Properties predicted by machine learning for possibly hypothetical materials (not calculations)

According to ML-r2SCAN, a (0001)-oriented surface of rhombohedral Sr₃Pd₇Zn₂ (R3̄m) has a work function Φ of 2.48 eV.
At the ML-r2SCAN+rVV10 level, a (101)-oriented surface of monoclinic Si₆Te₂S (C2/m) shows a work function Φ of 4.70 eV.